Estimates, from a fitted model

Columns: ML-estimated energy of formation [eV/atom]; ML-estimated bulk modulus [GPa]; ML-estimated highest phonon frequency [cm⁻¹]; ML-estimated thermal expansion coefficient [10⁻⁶/K]
HReO4: -1.4, 19, 1900, 36
triclinic gadolinium thallium oxide (Gd3TlO6) (P-1): -3.1, 140, 590, 9
GeCuIr2: -0.19, 240, 260, 10
Sc4In11: -0.45, 67, 190, 20
ScTl4Cu2I8: -0.71, 17, 190, 26
In-Co compound In7Co3: -0.06, 100, 230, 16
Sr2PBGe6O18: -2.4, 90, 1200, 6.5
copper cobalt chloride (Cu0.6Co0.4Cl2): -0.9, 18, 370, 21
barium sulfide (Ba3S4): -2.1, 40, 370, 14
barium strontium scandium fluoride (BaSrScF7): -4.2, 61, 530, 17
gadolinium titanium sulfide (Gd2Ti2S7): -1.9, 80, 390, 14
titanium manganese silicide (Ti2Mn3Si): -0.52, 150, 410, 12
Gd2Ge3Ni: -0.8, 90, 250, 13
vanadium niobium telluride (V0.2Nb4.57Te4): -0.46, 80, 260, 12
BrN: 0.23, 7.5, 990, 41
BaTe3Ge: -0.9, 24, 250, 17
La3MnInSe7 (P63): -1.7, 52, 250, 11
monoclinic ytterbium rhenium oxide (Yb3ReO7) (C2/m): -3.1, 170, 750, 8
Ca(HSe)2: -0.9, 20, 2600, 17
AsCaO3: -2.4, 67, 850, 13
GeH4Se2O10: -1.1, 35, 2200, 20
terbium copper silicide (TbCu9.48Si2.52): -0.25, 130, 360, 14
NiOsP2 (Pm-3m): -0.42, 210, 460, 9
LaSbS4: -1.2, 43, 380, 13